Approximate values from a learned model for real and hypothetical materials:

Ho1 Mg2 Ni2 (Fddd, #70) by ML-r2SCAN -> lowest plasmon 12.3 eV
Hf<sub>4</sub>MnNi intermetallic (No. 216) by ML-r2SCAN -> lowest plasmon 16.9 eV
yttrium aluminum lead silicide (Y<sub>2</sub>Al<sub>2</sub>PbSi) (No. 38) by ML-r2SCAN -> lowest plasmon 14.5 eV
yttrium zinc fluoride (YZnF<sub>6</sub>) (No. 225) by ML-r2SCAN -> lowest plasmon 1.6 eV
YPtPdSn<sub>2</sub> intermetallic (No. 119) by ML-r2SCAN -> lowest plasmon 13.0 eV
YCu<sub>10</sub>Ti<sub>2</sub> intermetallic (No. 69) by ML-r2SCAN -> lowest plasmon 12.5 eV
Pd<sub>8</sub>AgAu<sub>2</sub> intermetallic (No. 12) by ML-r2SCAN -> lowest plasmon 16.4 eV
Sc<sub>2</sub>TiCu intermetallic (No. 123) by ML-r2SCAN -> lowest plasmon 13.4 eV
Al<sub>3</sub>Pd<sub>2</sub>Sn<sub>4</sub> intermetallic (No. 12) by ML-r2SCAN -> lowest plasmon 14.9 eV
Y<sub>2</sub>In<sub>3</sub>Zn<sub>3</sub> intermetallic (No. 47) by ML-r2SCAN -> lowest plasmon 12.7 eV
FAl (No. 221) by ML-r2SCAN -> lowest plasmon 4.5 eV
ZnTaNi<sub>2</sub> intermetallic (No. 225) by ML-r2SCAN -> lowest plasmon 16.1 eV
Ba<sub>2</sub>Zn<sub>2</sub>Pt<sub>3</sub>Rh<sub>3</sub>Au<sub>2</sub> (No. 149) by ML-r2SCAN -> lowest plasmon 10.7 eV
LaPa<sub>6</sub> intermetallic (No. 123) by ML-r2SCAN -> lowest plasmon 13.6 eV
CaSb<sub>2</sub>As (No. 99) by ML-r²SCAN+rVV10 -> lowest plasmon 15.1 eV
Eu<sub>3</sub>Mn<sub>9</sub>As<sub>4</sub>RhO<sub>7</sub> (No. 8) by ML-r2SCAN -> lowest plasmon 15.1 eV